# Surrogate-model predictions for possibly hypothetical materials

At the ML-r²SCAN+rVV10 level, Ca3(AsO4)2·8H2O [C2/m] shows a conduction-band effective mass of 0.53 m₀.
According to ML-r²SCAN+rVV10, monolayer GeS on an As(01-12) electrode has a work of adhesion W_adh for rigid separation of 0.40 J/m2.
According to ML-r²SCAN+rVV10, bilayer CuC6N6H4O2 (remark: this method failed a lab check) has a work of adhesion (Wad) of 0.263 J/m2.
At the ML-DFT-r2SCAN level, a neutral ruthenium monovacancy (V_Ru) in RuFe3Lu2 [P-62m] (Ru-rich regime) shows a defect formation energy of 2.02 eV.